Machine-learning estimates, not calculations

Crystal	Space group	Case	Method	Migration barrier [eV]
4H-silicon carbide	P63mc	Si-vacancy-assisted migration of Si-site Hf, neutral charge state	surrogate HSE	5.61
YOF	R-3m	Ta migration by the interstitial mechanism, rhombohedral, charge 0	ML-HSE	1.66
C	Fd-3m	Ag migration by the interstitial mechanism, diamond-cubic, charge +1	ML-predicted HSE	0.78
θ-aluminum oxide	C2/m	Fe_{i} migration, neutral charge state	ML-HSE	0.14
ZrO2	P42/nmc	Ti migration by the interstitial mechanism, tetragonal, charge +4	surrogate r²SCAN	2.59
rocksalt magnesium oxide	Fm-3m	Cl_{i} migration, 1- charge state	ML-HSE	1.42
Ge	Fd-3m	Sn migration by the vacancy mechanism, diamond-cubic, on Ge's site, paired with a vacancy of Ge, charge 0	surrogate HSE	1.08
zincblende zinc telluride	F-43m	Hf_{i} migration, 3+ charge state	ML-predicted HSE	1.74
tetragonal STO	I4/mcm	Ni_{i} migration, 2+ charge state	surrogate r²SCAN	1.42